Estimates for ideal, clean interfaces

According to ML-r²SCAN+rVV10, a C15 HfMo$_2$(100)/cubic TbHg(100) junction has a separation work of 4.05 J m-2.
According to ML-r²SCAN+rVV10, a pyrochlore Ca$_2$Nb$_2$O$_7$(110)/TiO$_2$(101) (I4$_1$/amd) junction has a separation work of 1.02 J m-2.
According to ML-r²SCAN+rVV10, Mo(110) on PtSi(210) (MnP structure) (remark: this method has passed no lab check, and failed one on pairs that react) has an ideal work of separation (W$_{sep}$) of 3.61 J m-2.
According to ML-r²SCAN+rVV10, a cubic LaPd$_3$(111)/WC-type ZrTe(10-11) junction has a separation work of 2.35 J m-2.